Surrogate-model predictions

Compound  Method  W_sep [J/m²]
hexagonal TaS₂ (0001)/NaCl-type ErAs (100) stack  ML-predicted r²SCAN+rVV10  1
orthorhombic PtGe (011)/orthorhombic IrGe (011) stack  ML-predicted r²SCAN+rVV10  3.1